Machine-learning estimates, not calculations

We ran ML-HSE06 on As on Te's site next to Si on Zn's site in ZnTe (space group F-43m) (remark: shallow levels aren't counted) and found that its (1+/1-) level relative to the valence band maximum is 1.58 eV.
We ran ML-estimated HSE06 on a pair made of Si at the Sn position and Ba at the Sn position (Si_Sn–Ba_Sn) in cassiterite (SnO₂) (remark: shallow levels aren't counted) and found that its (2+/1+) level relative to the valence band maximum is 0.18 eV.
We ran ML-predicted HSE06 on a gallium divacancy (V_Ga–V_Ga) in monoclinic InGaZnO₄ (space group P2/m, #10) (alloy in an ordered configuration) (remark: shallow levels aren't counted) and found that its (1-/2-) level relative to the valence band maximum is 1.76 eV.
When a pair made of the O self-interstitial and Cr in an interstitial position (Oᵢ–Crᵢ) in alpha-quartz SiO₂ is calculated with ML-predicted HSE06 (remark: shallow levels aren't counted), the (1+/0) level relative to the valence band maximum is 3.11 eV.
When a pair made of Ni in an interstitial position and Mn in an interstitial position (Niᵢ–Mnᵢ) in zincblende ZnSe is calculated with ML-HSE06 (remark: shallow levels aren't counted), the (3+/2+) level relative to the valence band maximum is 0.25 eV.
We ran ML-estimated HSE06 on a pair made of Zn at the Si position and Zn at the Si position (Zn_Si–Zn_Si) in 3C-SiC (space group F-43m, #216) (remark: shallow levels aren't counted) and found that its (1-/2-) level relative to the valence band maximum is 0.91 eV.
When a pair made of H in an interstitial position and Na at the B position (Hᵢ–Na_B) in hexagonal BN is calculated with ML-estimated HSE06 (remark: shallow levels aren't counted), the (1+/0) level relative to the valence band maximum is 0.63 eV.
We ran ML-HSE06 on a pair made of a Zr-site vacancy and Ga at the O position (V_Zr–Ga_O) in monoclinic ZrO₂ (space group P2₁/c, #14) (remark: shallow levels aren't counted) and found that its (1-/3-) level relative to the valence band maximum is 3.77 eV.
When a pair made of Cl in an interstitial position and Fe at the Ga position (Clᵢ–Fe_Ga) in wurtzite GaN is calculated with surrogate HSE06 (remark: shallow levels aren't counted), the (0/1-) level relative to the valence band maximum is 2.78 eV.
When a pair made of Nb at the Be position and Mg at the Be position (Nb_Be–Mg_Be) in bromellite (BeO) is calculated with surrogate HSE06 (remark: shallow levels aren't counted), the (0/1-) level relative to the valence band maximum is 7.37 eV.
When a pair made of Y at the Zr position and Cd at the Zr position (Y_Zr–Cd_Zr) in monoclinic HfZrO₄ (space group Pc, #7) (alloy in an ordered configuration) is calculated with ML-estimated HSE06 (remark: shallow levels aren't counted), the (1+/0) level relative to the valence band maximum is 0.52 eV.
When a pair made of Be in an interstitial position and N at the O position (Beᵢ–N_O) in A-La₂O₃ is calculated with ML-estimated HSE06 (remark: shallow levels aren't counted), the (6+/4+) level relative to the valence band maximum is 1.47 eV.